# A fitted model's guesses for materials that may not exist

Calculations on CrHfSbO6 (I41cd) with ML-r²SCAN+U yield a formation energy per atom of -2.61 eV atom⁻¹.

Calculations on a (10-11)-oriented Ga₅Ti₆ surface (R-3m) with ML-DFT (r2SCAN) yield an E_vac − EF of 4.06 eV.

Calculations on the β-(AlₓGa₁₋ₓ)₂O₃ (x = 0.625)/β-Al₀.₂₅In₀.₂₅Ga₁.₅O₃ heterojunction, pseudomorphic on β-Ga₂O₃(001) with an ML model of a dielectric-dependent hybrid+SOC (remark: this method failed a lab check) yield a CBO (β-Al₀.₂₅In₀.₂₅Ga₁.₅O₃ relative to β-Al₁.₂₅Ga₀.₇₅O₃) of -1.09 eV.

With ML-DFT (r2SCAN), we obtain for the (11-20) surface of HgGaSbS (R3m) a VBM depth below vacuum of 5.12 eV.